Crystal  Symmetry  Case  Theory  Remark  Result
Sb2TeS2  Pnma  (001) surface  ML-r²SCAN  -  ionization potential 5.30 eV
trigonal SrSb<sub>2</sub>O<sub>6</sub>(10-11)/tetragonal Cs<sub>2</sub>HgO<sub>2</sub>(001) heterojunction  -  -  ML-r2SCAN+rVV10 with HSE06 band edges  -  VBM of SrSb<sub>2</sub>O<sub>6</sub> relative to Cs<sub>2</sub>HgO<sub>2</sub> -3.62 eV
BLaS<sub>3</sub>  C2/m, no. 12  -  ML-r2SCANh  -  optical permittivity ε<sub>opt</sub> 5.90
O<sub>2</sub>SeSr<sub>3</sub>  Cc, no. 9  -  ML-r2SCAN+rVV10  -  formation energy from the elements -2.64 eV/atom
a-Si<sub>0.78</sub>Y<sub>0.22</sub>O<sub>x</sub>N<sub>y</sub> (N/(N+O) = 0.9)  -  -  ML-r2SCAN with HSE06's shift  a learned potential made the glass; this method failed a lab check  predicted E<sub>g</sub> (Tauc) 4.15 eV
Ba0.5Pb0.5Hf0.25Sn0.75O3/Ba0.5Ca0.5Sn0.75Ti0.25O3 heterostructure, strained to BiAl0.25Sc0.75O3 (001)  -  -  an ML model of a dielectric-dependent hybrid + SOC  this method failed a lab check  CBM of Ba<sub>0.5</sub>Ca<sub>0.5</sub>Sn<sub>0.75</sub>Ti<sub>0.25</sub>O<sub>3</sub> relative to Ba<sub>0.5</sub>Pb<sub>0.5</sub>Hf<sub>0.25</sub>Sn<sub>0.75</sub>O<sub>3</sub> 0.21 eV
Mo<sub>2</sub>O<sub>8</sub>Pb  P-31c, no. 163  Pb–Mo antisite pair, charge: 0  ML-r2SCAN+rVV10  -  formation energy of a pair of neighbouring anti-site defects 3.15 eV
a-SiO<sub>2</sub>/(C,Eu)O<sub>x</sub>/a-HfO<sub>2</sub> (C:Eu = 50:50 in the interlayer)  -  -  ML-r²SCAN  a learned potential made the glass; this method failed a lab check; the HfO2 is largely crystalline  V<sub>t</sub> shift -0.487 V
Y3TmSe6  R-3  -  ML-r²SCAN  4f levels left out  predicted band-gap energy 2.58 eV
a-Ta<sub>2</sub>O<sub>5</sub>-HfO<sub>2</sub>-WO<sub>3</sub> (28.6 mol% HfO<sub>2</sub> and 12.7 mol% WO<sub>3</sub>, balance Ta<sub>2</sub>O<sub>5</sub>)  -  -  ML-r2SCAN+rVV10  a learned potential made the glass  Young's modulus (Y) 90 GPa
BiPt<sub>2</sub>Sb<sub>3</sub>  R-3, no. 148  -  ML-r²SCAN  -  plasma frequency ω<sub>p</sub> 2.11 eV
InIr<sub>4</sub>La<sub>2</sub>Si<sub>3</sub>  P-4m2, no. 115  -  ML-r²SCAN  -  formation energy from the elements -0.96 eV/atom
Y<sub>0.5</sub>Bi<sub>0.5</sub>ScO<sub>3</sub>/KTaO<sub>3</sub> heterojunction, strained to PrScO<sub>3</sub> (001)  -  -  an ML model of a dielectric-dependent hybrid + SOC  this method failed a lab check  CBM of KTaO<sub>3</sub> relative to Y<sub>0.5</sub>Bi<sub>0.5</sub>ScO<sub>3</sub> -1.26 eV
KZn2(HPO4)(PO4)  P-1  Cu on Zn's site, in the growth that favours it most  ML-r2SCAN with HSE06 band edges  further charges may be stable  formation energy ΔE<sub>f</sub> with the Fermi level at the center of the bandgap 0.57 eV
ordered BeTe<sub>0.5</sub>S<sub>1.5</sub>  Pm, no. 6  -  ML-r2SCAN+rVV10  without LO-TO splitting  highest optical phonon frequency at Γ 626 cm-1
α-Al(110)/orthorhombic YAlO<sub>3</sub>(100) Schottky contact  -  -  ML-r2SCAN+rVV10 with HSE06 band edges  this method failed a lab check  Schottky barrier to the conduction band 2.72 eV
N<sub>2</sub>OTiZn<sub>2</sub>  P6<sub>3</sub>mc, no. 186  Zn interstitial (Zn<sub>i</sub>), growth conditions most conducive to defect formation  ML-r2SCAN with HSE06 band edges  further charges may be stable  formation energy ΔE<sub>f</sub> with the Fermi level at the center of the bandgap 2.15 eV
ordered Hf<sub>0.5</sub>Ti<sub>0.5</sub>O<sub>2</sub>  Pmma, no. 51  -  ML-HSE  -  optical permittivity ε<sub>opt</sub> 4.71
Ba3Ga3SbSi2O14  P321  (10-10) surface, from the bulk band edges  ML-HSE  -  ionization potential 7.51 eV
Zn(10-10)/monolayer GaS contact  -  -  ML-r2SCAN+rVV10 with HSE06 band edges  this method failed a lab check  Schottky barrier to the conduction band 0.74 eV
Co<sub>2</sub>Na<sub>3</sub>O<sub>6</sub>Ta  C2/m, no. 12  -  ML-r2SCAN+U and HSE06  -  optical permittivity ε<sub>opt</sub> 3.63
rhombohedral LaAlO<sub>3</sub>(0001)/tetragonal CdAs<sub>2</sub>(110) heterojunction  -  -  ML-r2SCAN+rVV10 with HSE06 band edges  -  VBM of LaAlO<sub>3</sub> relative to CdAs<sub>2</sub> -3.09 eV
V2C on BeTe(001)  -  -  ML-r²SCAN  -  γ<sub>int</sub> 1.83 J m⁻²
Ag<sub>4</sub>Au<sub>2</sub>Ga  P-1, no. 2  -  ML-r²SCAN  -  plasma frequency ω<sub>p</sub> 6.45 eV